Surrogate-model predictions

{"formula": "monoclinic CuAl(10-1)/C54 RuAl2(001)", "xc": "surrogate r²SCAN+rVV10", "remark": "this method failed a lab check: work of separation", "work of separation [J/m²]": 2.86}
{"formula": "TaN(10-11) [P-6m2]/rhombohedral RbSmSe2(0001)", "xc": "surrogate r²SCAN+rVV10", "remark": "this method failed a lab check: work of separation", "work of separation [J/m²]": 0.4}
{"formula": "Cmcm FeAl6(001) on I4/mmm Bi2O2Se(101)", "xc": "surrogate r²SCAN+rVV10", "remark": "this method failed a lab check: work of separation", "work of separation [J/m²]": 1.73}
{"formula": "tetragonal Y2BiO2(101)/TaN(11-20) [P-62m]", "xc": "surrogate r²SCAN+rVV10", "work of separation [J/m²]": 1.4}
{"formula": "La(001)/TiC(001)", "xc": "surrogate r²SCAN+rVV10", "remark": "this method has passed no lab check, and failed one on pairs that react", "work of separation [J/m²]": 2.17}
{"formula": "orthorhombic Ca3SiO(100)/cubic ZnS(110)", "xc": "surrogate r²SCAN+rVV10", "work of separation [J/m²]": 1.34}
{"formula": "β-Co(111)/trigonal SrMg2Sb2(10-11)", "xc": "surrogate r²SCAN+rVV10", "remark": "this method failed a lab check: work of separation", "work of separation [J/m²]": 1.51}
{"formula": "cubic ZrMo2(111)/rhombohedral SmSI(0001)", "xc": "surrogate r²SCAN+rVV10", "remark": "this method failed a lab check: work of separation", "work of separation [J/m²]": 0.92}